BaGa2(NH2)8 [Pc] was studied in ML-r2SCAN+rVV10 shifted to the HSE06 gap, where its lowest photon energy with direct absorption coefficient α_dir ≥ 10 μm⁻¹ equals 6.1 eV. Within ML-DFT (r2SCAN), amorphous Mn76B24 (remark: a learned potential made the glass) is found to have a mean bond distance of 2.54 angstrom.